Values estimated by a neural network for known or invented materials (not simulated directly):

Hf$_4$TiCSb (space group Cmcm) / ML-r2SCAN / permittivity at 633 nm (ε1) 2.1